formula & space group & theory & phonon-limited resistivity at 300 K [μΩ cm] \\
\hline
ZrMoC2 & R-3m & ML-PBEsol & 48 \\
MgGa$_{7}$ & Fm$\bar{3}$m & ML-r²SCAN & 9.8 \\